ML-DFT-r2SCAN predicts that a neutral missing silicon atom (V$_{\mathrm{Si}}$) in lanthanum monosilicide [Cmcm] (Si-rich regime) has a formation energy of 2.14 eV.